Estimates, from a fitted model

Columns: ML-estimated forbidden gap [eV]; ML-estimated formation energy [eV per atom]; ML-estimated average volume per atom [Å³]; ML-estimated isotropic shear modulus [GPa]; ML-estimated coefficient of thermal conductivity [W/(cm K)]
BaCe<sub>0.4</sub>La<sub>1.6</sub>MnSe<sub>5</sub>, 1.46 -2.0 27.2 27 0.0073
NaGeSb (P6<sub>3</sub>mc, no. 186), 0.55 -0.25 27.6 17 0.0216
Cs2SnI3F3, 1.86 -2.0 33.3 6.1 0.0058
Li<sub>2</sub>Al<sub>2</sub>SiSe<sub>6</sub>, 3.62 -1.1 23.4 18 0.0181
CaFe4P12, 0.25 -0.53 13.93 110 0.092
BaZr<sub>3</sub>SnO<sub>9</sub>, 4.76 -3.4 13.66 73 0.0212
AgBr<sub>0.7</sub>Cl<sub>0.3</sub>, 2.62 -0.55 23.3 8 0.0067
Li1.6Ag0.4In2GeSe6, 2.06 -0.72 25.8 15 0.0110
Li2Te4GeZn, 1.00 -0.59 28.7 11 0.0225
NaB(GeN)<sub>4</sub> (P-43m, no. 215), 2.91 -0.21 15.91 36 0.0470
Sr<sub>5</sub>P<sub>3</sub>H, 1.49 -1.1 26.6 27 0.0167
Sr<sub>2</sub>Zn<sub>0.25</sub>Co<sub>0.75</sub>O<sub>2</sub>Cl<sub>2</sub>, 3.09 -2.6 17.98 31 0.0207
Ba<sub>0.8</sub>Ca<sub>0.2</sub>N<sub>2</sub>, 1.38 -0.57 17.47 27 0.0183
Ge(PbSe<sub>2</sub>)<sub>2</sub>, 1.14 -0.43 28.0 14 0.00475
ZnCd<sub>3</sub>(SCl<sub>2</sub>)<sub>2</sub>, 3.27 -1.2 24.1 14 0.0100
Na<sub>3</sub>TaSe<sub>4</sub> (Pnma, no. 62), 2.53 -1.1 26.9 7.5 0.0082
EuSe<sub>0.94</sub>Te<sub>0.06</sub>, 2.11 -2.3 30.0 30 0.0239
Rb<sub>2</sub>MoCl<sub>6</sub>, 1.73 -1.7 27.5 7.4 0.0102
Ag2CoO2, 0.95 -0.68 12.34 31 0.139
RbTaPbS<sub>4</sub>, 1.71 -1.0 27.0 14 0.0068
HgGe<sub>6</sub>H<sub>5</sub>S<sub>2</sub>N<sub>5</sub>, 2.51 -0.11 15.32 18 0.0228
Ca<sub>2</sub>ScSbTe<sub>6</sub>, 0.65 -1.1 31.4 19 0.0078
Tb<sub>2</sub>NiGe<sub>4</sub>O<sub>12</sub>, 4.15 -2.4 12.80 52 0.0268
ZnBa<sub>5</sub>O<sub>8</sub>, 3.11 -2.5 17.53 33 0.0114
RhBr, 0.91 -0.28 21.3 17 0.068
K<sub>3</sub>Tb<sub>2</sub>Cl<sub>9</sub>, 5.95 -2.5 28.8 10 0.0101
CoClF, 4.48 -1.7 16.34 19 0.0344
Lu<sub>0.94</sub>Yb<sub>0.06</sub>VO<sub>4</sub>, 3.81 -3.1 12.88 55 0.071
Cs2NaNd0.2Sc0.8I6, 3.06 -1.6 43.4 7.1 0.00430
Cs3Ni2Br7, 2.29 -1.4 32.8 6.2 0.0058
Cs<sub>2</sub>Tl<sub>2</sub>Si<sub>3</sub>S<sub>10</sub>, 2.72 -0.9 27.4 10 0.0062
Fe<sub>2</sub>Si<sub>0.9</sub>Ge<sub>0.1</sub>O<sub>4</sub>, 3.25 -2.2 10.92 51 0.0278